The (11-1) face of RhPdSr3O6 in C2/c, No. 15 (from the bulk band edges) was studied in ML-DFT-r2SCAN, where its E_vac − E_VBM equals 2.68 eV. Cs2LuP2O6 in R-3m was studied in ML-DFT-r2SCAN, where its estimated energy band gap equals 2.59 eV. Within ML-r2SCAN+rVV10 with HSE06 band edges, the hexagonal Tc (0001)/monoclinic CaGa4O7 (110) interface (remark: this method failed a lab check) is found to have an n-type SBH of 0.74 eV. Within ML-DFT-r2SCAN, the (201) face of PtMo4P in P4/mcc, No. 124 is found to have a workfunction of 4.48 eV. Within ML-r2SCAN+rVV10, the trigonal ZrSe2 (0001)/fluorite-type HgF2 (111) interface (remark: this method failed a lab check) is found to have a W_sep of 0.42 J m⁻². Within ML-DFT-r2SCAN, LaGeCr in P-62m is found to have an estimated energy band gap of 0.00 eV. Within ML-DFT-r2SCAN, RhRbK2F6 in Fm-3m, No. 225 is found to have a formation energy of -2.60 eV per atom. GdNO5H2 in P21, No. 4 was studied in ML-DFT-HSE06, where its estimated energy band gap equals 5.53 eV. Within ML-DFT-HSE06, Ba8K4SbAs3O4 in Ama2, No. 40 is found to have an estimated energy band gap of 1.51 eV. Y2Ti3Ni4 in P21/c was studied in ML-DFT-r2SCAN, where its estimated energy band gap equals 0.00 eV. Within ML-DFT-r2SCAN, a TaSi2/GaN (10-10) Schottky junction is found to have an areal energy density of the interface of 1.91 J m⁻². Within ML-DFT-r2SCAN, an isolated Bi impurity in bcc W is found to have a solution energy E_sol (elemental solute reference) of 3.99 eV.